ML estimates for possibly hypothetical materials (not calculations):

ML-r²SCAN gives PtPd₃ (R3̄m, no. 166) an interband part of Im ε(ω) at a photon energy of 1.5 eV of 27.5. ML-r²SCAN gives CdGaCr4S8 (F-43m) an avg. Im ε_inter for λ from 800 to 2500 nm of 2.4. ML-r²SCAN shifted to the HSE06 gap predicts that Cs3MgNp3S5O25 (P-1) has a direct-transition absorption coefficient α(589 nm) of 0.0 per μm. ML-r²SCAN with HSE06 band edges gives a sulfur monovacancy in Sm₂HfS₅ (Pnma, no. 62) (remark: further charges may be stable; 4f levels left out) a (0/-) charge transition level below the CBM of 0.01 eV. ML-r²SCAN gives Hf₂Ti₉Zn₉BAu₃ (P6̄2m, no. 189) an absorption cross section per unit volume of a small sphere in water from 700 to 1350 nm of 4.41 μm²/μm³. ML-r²SCAN+rVV10 predicts that CsInTe₂ (Cmme, no. 67) has an elastic modulus c33 of 34 GPa. ML-r²SCAN shifted to the HSE06 gap gives Ca9SiTe3C11 (P-3m1) a n (E ∥ c, λ = 589 nm) of 2.95. ML-r²SCAN+U gives Ba₄HfO₆ (C2, no. 5) a predicted band gap with SOC of 3.37 eV.